Estimates, from a fitted model

For each compound: ML-estimated energy of formation [eV/atom]; ML-estimated bulk modulus B [GPa]
Sr$_2$PrNb$_3$O$_{11}$, -3.24 117
La$_2$Pt$_2$O$_7$, -2.19 175
SrMn9Ir3, -0.21 125
Ba$_6$Zn$_3$Sn$_2$S$_3$O$_{14}$, -2.38 85
Mn$_{0.493}$Co$_{2.223}$Os$_{0.25}$O$_4$, -1.45 169
RhGe$_3$, -0.25 125
potassium hexabromotitanate (K$_2$TiBr$_6$), -1.70 14.8
Cs3Fe5Br18, -1.05 12.4
NbW$_2$, 0.00 281
Mn$_4$Pr$_3$P$_4$, -1.08 86
lead(IV) sulfide (PbS$_2$) (Pbcn), -0.35 53
GdO66, -0.04 7.5
CoMo$_2$PtO$_6$, -1.54 192
H$_4$Mo$_2$BPO$_8$, -1.76 56
Lu2Se3, -2.02 55
Co$_6$Mo$_{23}$, 0.02 266
NaGa, -0.17 31.5
Co$_2$HgGe, 0.01 152
Hg$_3$WN$_4$, 0.27 88
Co$_5$Zn, -0.05 168
LiAlH$_2$CO$_5$, -2.07 44.4
P6/mmm ZrHg$_2$, -0.29 99
Gd$_4$Zr$_2$S$_3$O$_7$, -3.51 128
Cs$_2$KNdCl$_6$, -2.48 17.6
platinum(II) bromide (PtBr$_2$), -0.32 18.6
Cs2H2CrO5, -1.72 20.0
Pr2TiS5, -2.04 81
Ho$_3$AlH$_2$O$_7$, -3.20 133
Ge$_{0.69}$Sn$_{0.31}$O$_2$, -1.97 212
Eu$_4$BrO$_5$, -3.29 104
Hf$_2$O, -1.94 188
iron(III) iodide (FeI$_3$), -0.30 12.8